These calculated values have been blurred a little, so none is exact.

With exchange and correlation described by approximate DFT-HSE06, the 3D migration barrier for diffusion of oxygen-site fluorine via oxygen vacancies in bixbyite yttrium(III) oxide (q=+3) (remark: The guest and the vacancy have formal charges of one sign, so they may repel, and be kept together only by the definition) is 0.6 eV.
The approximate DFT-r2SCAN number for the 3D migration barrier of F migration by the vacancy mechanism in GeO2 (P3121, α-quartz, on O's site, paired with a vacancy of O, charge +1) is 3.67 eV.
Using approximate DFT-HSE06, we find that the Em along [0 0 1] for diffusion of hafnium-site niobium via hafnium vacancies in polar orthorhombic hafnium dioxide (q=-3) (remark: The r2SCAN search in the smaller supercell gave a path whose top lies 0.3 eV above this path's highest saddle in that same cell) is about 2.70 eV.
The short answer is that the approximate DFT-HSE06 Em along [0 0 1] for tin diffusing interstitially in α-quartz germanium oxide (q=+4) (remark: r2SCAN's barrier changed by -0.35 eV from the smaller supercell to the larger, so it may not be converged in the cell's size) is about 0.57 eV.
Note on chlorine diffusing interstitially in 4H-silicon carbide (q=-1): migration barrier within the (0 0 1) plane with approximate DFT-r2SCAN is about 1.70 eV.
Within approximate DFT-HSE06, the 3D migration barrier for Ni migration by the interstitial mechanism in AlAs (F-43m, zinc-blende, charge 0) comes to 0.3 eV.
This section concerns diffusion of zirconium-site indium via zirconium vacancies in monoclinic zirconium oxide (q=-5) (remark: The guest and the vacancy have formal charges of one sign, so they may repel, and be kept together only by the definition), whose Em along [0 0 1] in approximate DFT-HSE06 is 2.3 eV.
As for ruthenium diffusing interstitially in wurtzite aluminum nitride (q=+1, unpaired electrons: 1) (remark: r2SCAN's barrier changed by +0.38 eV from the smaller supercell to the larger, so it may not be converged in the cell's size; The lowest form's or the saddle's largest moves, in the smaller cell and then in HSE06, add up to over 0.8 Å, so HSE06's value is less sure), the migration barrier within the (0 0 1) plane with approximate DFT-HSE06 comes out at about 1.71 eV.
